A fitted model's guesses for possibly hypothetical materials (not calculations).

Compound, Space group, Case, Method, Remark, Formation energy with Fermi level at valence band top (charge -1) [eV]
RbHgCl3, "Pnma, #62", "Hg-site La (La_Hg), in the growth that favours it most", ML-r²SCAN+rVV10 with HSE06 band edges, further charges may be stable, 4.68
Si2SnGe3P9, "P21/m, #11", "P-site O (O_P), in the growth that favours it most", ML-r²SCAN with HSE06 band edges, further charges may be stable, 2.65
Ba2PaIrO6, "Fm-3m, #225", "Ba self-interstitial (Ba_i), in the growth that favours it most", ML-r²SCAN with HSE06 band edges, further charges may be stable, 9.40
InSb, "F-43m, #216", "Sb-site N (N_Sb), in the growth that favours it most", ML-r²SCAN with HSE06 band edges, further charges may be stable, 3.11